Approximate values from a learned model for known or invented materials.

MgO4PtZn (010) surface in Imma, from the bulk band edges | ML-HSE06 hybrid DFT | ionization energy: 6.46 eV
Ba3Co2O9Zr in Cm, temperature: 300 K | ML-r2SCAN+U | isotopically pure lattice thermal conductivity: 4.6 W/(m K)
SrSn0.5Ti0.5O3/Sr0.5Ca0.5ZrO3 heterostructure on a (001) SrTiO3 substrate | an ML model of a dielectric-dependent hybrid+SOC (remark: this method failed a lab check) | electron barrier from the first layer into the second: 0.62 eV
KSrNbReO6 in F-43m, (110) surface | ML-r2SCAN meta-GGA | surface energy: 1.46 J/m²
Fe3LaLu2O15Te2 in C2221 | ML-r2SCAN+U | hole mass: 4.7 m_e
Mg11NiY in C2/m, interchange of one Ni atom and one Y atom, charge: 0 | ML-r2SCAN meta-GGA | energy to exchange two nearby atoms: 2.21 eV
Al5Bi3S12 in C2/m, Ru_Bi, under the most favorable growth conditions for the defect | ML-r2SCAN with HSE06 band edges (remark: further charges may be stable) | formation energy with Fermi level in mid gap: 1.45 eV
Al5B18Ni2 in P6/mmm | ML-r2SCAN meta-GGA | shear modulus: 117 GPa
interface between V3Pd and AlGaN2(10-10) | ML-r2SCAN meta-GGA | interface energy: 1.34 J/m²
Be15O16Zn in Cm | ML-r2SCAN meta-GGA | bulk modulus: 219 GPa
Ga4GeO8 in C2/m, Bi on Ga's site, in the growth that favours it most | ML-r2SCAN with HSE06 band edges (remark: further charges may be stable) | formation energy with Fermi level in mid gap: 1.32 eV
HfZnZr (100) surface in Fmmm | ML-r2SCAN meta-GGA | work function: 3.84 eV
Ge3O12Sr4Zr in Im-3m | ML-r2SCAN meta-GGA | hole mass: 2.03 m_e
interface between PdSn and F-terminated diamond(100) | ML-r2SCAN with HSE06 band edges (remark: this method failed a lab check) | electron barrier: 1.39 eV
B2Ir2Zn in I4/mmm | ML-r2SCAN meta-GGA | plasma frequency: 3.02 eV
In2Na9RbSe8 in Pnma | ML-r2SCAN meta-GGA | bulk modulus: 22.6 GPa